Estimated by a model fitted to DFT

zircon, ZrSiO4, La on Si's site next to interstitial C
functional: ML-estimated HSE06
binding energy of the -2 complex: 0.17 eV

molybdenite (MoS2) (space group P63/mmc), 1NN complex of a single Al atom replacing Mo with O at an interstitial site
functional: estimated HSE06
binding energy (positive if they attract) (Al_Mo(-3) + O_i(0) → Al_Mo–O_i(-3)): 0.09 eV

monoclinic ZrO2, complex of a Zn atom occupying a Zr site and a F atom at an interstitial site
functional: ML-HSE06
binding energy (positive if they attract) (Zn_Zr(0) + F_i(0) → Zn_Zr–F_i(0)): 1.35 eV

β-Ga2O3, In substituting for Ga paired with the La-on-Ga substitution at nearest-neighbour distance
functional: ML-HSE06
binding energy (attraction positive) for In_Ga(0) + La_Ga(+1) → In_Ga–La_Ga(+1): 0.01 eV

o-HfO2 (space group Pca21), B_Hf-Cd_Hf pair
functional: ML-predicted HSE06
binding energy (attraction positive) for B_Hf(0) + Cd_Hf(0) → B_Hf–Cd_Hf(0): 1.31 eV

β-Si3N4 (space group P63/m), C_Si-Ta_Si pair
functional: ML-estimated HSE06
binding energy (positive if they attract) (C_Si(-2) + Ta_Si(0) → C_Si–Ta_Si(-2)): 2.16 eV

wurtzite GaN, Mg substituting for Ga and Ta substituting for Ga side by side
functional: ML-estimated HSE06
binding energy (positive if they attract) (Mg_Ga(-1) + Ta_Ga(+1) → Mg_Ga–Ta_Ga(0)): 0.62 eV

HfZrO4 (space group Pc), Na on Zr's site next to interstitial N, an ordered alloy
functional: ML-predicted HSE06
association energy for Na_Zr(-3) + N_i(+2) → Na_Zr–N_i(-1): 1.94 eV

zinc-blende CdTe, one Cl atom in place of a host Te atom immediately neighbouring Ge occupying one Cd site
functional: surrogate HSE06
binding energy for E_F pinned at the conduction band's bottom: 0.67 eV

α-SnO, complex of Mg at a Sn site and substitutional Na on the Sn sublattice
functional: ML-HSE06
complex binding energy for total charge -1: 0.15 eV

wurtzite ZnO, N on O's site next to Sn on Zn's site
functional: ML-HSE06
pair binding energy at total charge +1: 1.81 eV

wurtzite AlN, nearest-neighbor pair of an extra, interstitial Na atom and substitutional Y on the Al sublattice
functional: surrogate HSE06
binding energy (positive if they attract) (between neutral defects): 0.35 eV

cubic BAs (space group F-43m), aluminum at a boron site next to rhenium at a boron site
functional: surrogate HSE06
equilibrium binding energy at mid-gap: 0.13 eV

zinc-blende GaAs, Ag_Ga-Cd_Ga complex
functional: ML-predicted HSE06
binding energy of the pair in charge state -1: 0.06 eV

c-BN, vanadium interstitial defect neighboring an oxygen interstitial defect
functional: ML-predicted HSE06
binding energy (positive if they attract) (between neutral defects): 3.29 eV

germanium, nearest-neighbor pair of interstitial sodium and a chromium atom at an interstitial site
functional: ML-HSE06
binding energy for all-neutral constituents: 0.37 eV

α-Al2O3, N_O-Sn_Al pair
functional: surrogate HSE06
complex binding energy with E_F at the valence band's top: -1.3 eV

alpha-quartz SiO2 (space group P3221), P on Si's site next to Re on Si's site
functional: ML-estimated HSE06
binding energy (positive if they attract) (between neutral defects): 2.03 eV

4H-SiC (space group P63mc), nearest-neighbour configuration of one Sb atom in place of a host Si atom and a single B atom replacing Si
functional: estimated HSE06
binding energy (positive if they attract) (between neutral defects): 3.46 eV

zinc-blende InP, 1NN complex of substitutional Si on the In site with Ag occupying one In site
functional: ML-HSE06
binding energy for Ag_In(-1) + Si_In(+1) → Ag_In–Si_In(0): 0.45 eV

anatase TiO2 (space group I41/amd), one O atom in an interstitial position and substitutional Zr on the Ti site side by side
functional: estimated HSE06
stabilization energy of the pair in Zr_Ti(0) + O_i(-2) → Zr_Ti–O_i(-2): 0.17 eV

In0.5Ga0.5As, with In and Ga in alternate (001) planes (the real alloy is mostly random), Lu_In-Si_Ga complex
functional: surrogate HSE06
charge-conserving binding energy for Lu_In(0) + Si_Ga(+1) → Lu_In–Si_Ga(+1): -0.01 eV

C (space group Fd-3m), In on C's site next to S on C's site
functional: ML-estimated HSE06
binding energy (Fermi level at mid-gap): 2.63 eV

wurtzite BeO, one Zr atom in place of a host Be atom with the Zr-on-Be substitution as its nearest neighbour
functional: surrogate HSE06
complex binding energy with E_F at the valence band's top: -2.36 eV